ML-r2SCAN+rVV10 with HSE06 band edges gives P at the O position (PO) in CaN<sub>2</sub>·6H<sub>2</sub>O (P321, No. 150) (remark: further charges may be stable) an E(0/-1) - E<sub>VBM</sub> of 3.5 eV. ML-DFT-HSE06 predicts that N at the Se position (NSe) in AuLuP<sub>2</sub>Se<sub>6</sub> (P-31c, No. 163) (remark: further charges may be stable) has an E(0/-1) - E<sub>VBM</sub> of 0.4 eV. ML-DFT-HSE06 predicts that N on O's site in Y3CuO6 (P-1) (remark: further charges may be stable) has an E(0/-1) - E<sub>VBM</sub> of 2.0 eV. ML-r2SCAN with HSE06 band edges gives Nb at the Si position (NbSi) in CaZnSi<sub>2</sub>O<sub>6</sub> (C2/c, No. 15) (remark: further charges may be stable) an E(0/-1) - E<sub>VBM</sub> of 5.3 eV. ML-r2SCAN with HSE06 band edges predicts that a N-on-O antisite (NO) in Sr<sub>3</sub>As<sub>6</sub>O<sub>6</sub>N<sub>8</sub> (P-3, No. 147) (remark: further charges may be stable) has an E(0/-1) - E<sub>VBM</sub> of 1.5 eV. ML-DFT-HSE06 predicts that a missing Ru atom (VRu) in Ru<sub>2</sub>S<sub>5</sub> (P2<sub>1</sub>, No. 4) (remark: further charges may be stable) has an E(0/-1) - E<sub>VBM</sub> of 0.6 eV. ML-DFT-HSE06 predicts that Se vacancy in Li2HfSe2S (Immm) (remark: further charges may be stable) has an E(0/-1) - E<sub>VBM</sub> of 2.0 eV. ML-r2SCAN+rVV10 with HSE06 band edges gives Al at the Sn position (AlSn) in zinc tin antimonide (ZnSnSb<sub>2</sub>) (I-42d, No. 122) (remark: further charges may be stable) an E(0/-1) - E<sub>VBM</sub> of 0.0 eV. ML-r2SCAN with HSE06 band edges gives Ir at the Ge position (IrGe) in GeSi<sub>2</sub>O<sub>6</sub> (C2/c, No. 15) (remark: further charges may be stable) an E(0/-1) - E<sub>VBM</sub> of 4.4 eV. ML-DFT-HSE06 gives C at the P position (CP) in ZnSiSbP (Cc, No. 9) (remark: further charges may be stable) an E(0/-1) - E<sub>VBM</sub> of 0.0 eV. ML-r2SCAN+rVV10 with HSE06 band edges gives a missing Te atom (VTe) in KCuHfTe<sub>3</sub> (P2<sub>1</sub>/m, No. 11) (remark: further charges may be stable) an E(0/-1) - E<sub>VBM</sub> of 0.7 eV. ML-DD-RSH-CAM gives a native Na interstitial (Na<sub>i</sub>) in NaGdLuSe<sub>3</sub>O (P-1, No. 2) (remark: further charges may be stable) an E(0/-1) - E<sub>VBM</sub> of 2.3 eV. ML-r2SCAN with HSE06 band edges predicts that Cr on Al's site in Al2S3 (I41/amd) (remark: further charges may be stable) has an E(0/-1) - E<sub>VBM</sub> of 2.0 eV. ML-DFT-HSE06 gives Zr at the Lu position (ZrLu) in double perovskite Sr<sub>2</sub>BiLuO<sub>6</sub> (remark: further charges may be stable) an E(0/-1) - E<sub>VBM</sub> of 3.2 eV. ML-r2SCAN with HSE06 band edges predicts that vanadium at the Ge position in barium digermanate (BaGe<sub>2</sub>O<sub>5</sub>) (Cmce, No. 64) (remark: further charges may be stable) has an E(0/-1) - E<sub>VBM</sub> of 3.5 eV. ML-r2SCAN+rVV10 with HSE06 band edges predicts that Gd at the Mo position (GdMo) in Mo<sub>2</sub>SeS<sub>3</sub> (P3m1, No. 156) (remark: further charges may be stable; 4f levels left out) has an E(0/-1) - E<sub>VBM</sub> of 0.2 eV. ML-DFT-HSE06 predicts that an Y-on-Cu antisite (YCu) in CuYO<sub>2</sub> (R-3m, No. 166) (remark: further charges may be stable) has an E(0/-1) - E<sub>VBM</sub> of 3.1 eV. ML-r2SCAN+rVV10 with HSE06 band edges gives Ni at the Sc position (NiSc) in Li<sub>3</sub>Y<sub>2</sub>ScTe<sub>6</sub> (C2/m, No. 12) (remark: further charges may be stable) an E(0/-1) - E<sub>VBM</sub> of 0.2 eV. ML-DFT-HSE06 gives In on Cd's site in CdZn4Se5 (I-4m2) (remark: further charges may be stable) an E(0/-1) - E<sub>VBM</sub> of 2.3 eV. ML-DFT-HSE06 predicts that C at the Bi position (CBi) in DyPdBi (F-43m, No. 216) (remark: further charges may be stable; 4f levels left out) has an E(0/-1) - E<sub>VBM</sub> of 0.0 eV. ML-r2SCAN with HSE06 band edges predicts that Co at the Sc position (CoSc) in yttrium scandate (YScO<sub>3</sub>) (P6<sub>3</sub>cm, No. 185) (remark: further charges may be stable) has an E(0/-1) - E<sub>VBM</sub> of 2.3 eV. ML-r2SCAN with HSE06 band edges gives N at the Te position (NTe) in Be<sub>2</sub>TeS (I-42d, No. 122) (remark: further charges may be stable) an E(0/-1) - E<sub>VBM</sub> of 0.2 eV. ML-DFT-HSE06 predicts that N at the O position (NO) in AgScO<sub>2</sub> (R-3m, No. 166) (remark: further charges may be stable) has an E(0/-1) - E<sub>VBM</sub> of 1.1 eV. ML-DFT-HSE06 predicts that Na on Ca's site in Ca2V2O7 (C2/m) (remark: further charges may be stable) has an E(0/-1) - E<sub>VBM</sub> of 0.9 eV. ML-r2SCAN with HSE06 band edges gives Rh on Zn's site in Zn2Si2AsP3 (C2) (remark: further charges may be stable) an E(0/-1) - E<sub>VBM</sub> of 1.2 eV. ML-r2SCAN with HSE06 band edges gives Li on Mg's site in MgZn7O8 (P3m1) (remark: further charges may be stable) an E(0/-1) - E<sub>VBM</sub> of 0.5 eV. ML-DFT-HSE06 gives Cl at the S position (ClS) in TeS (P1, No. 1) (remark: further charges may be stable) an E(0/-1) - E<sub>VBM</sub> of 0.9 eV. ML-DD-RSH-CAM gives B on Se's site in BaYCuSe3 (Cmcm) (remark: further charges may be stable) an E(0/-1) - E<sub>VBM</sub> of 1.2 eV. ML-r2SCAN with HSE06 band edges gives Fe on Tm's site in TmAgSe2 (P212121) (remark: further charges may be stable; 4f levels left out) an E(0/-1) - E<sub>VBM</sub> of 0.5 eV. ML-r2SCAN with HSE06 band edges predicts that Sn on S's site in Ag2BeSnS4 (I-4) (remark: further charges may be stable) has an E(0/-1) - E<sub>VBM</sub> of 1.7 eV. ML-DFT-HSE06 predicts that Mg on In's site in FeInGeSe4 (I-4) (remark: further charges may be stable) has an E(0/-1) - E<sub>VBM</sub> of 0.2 eV.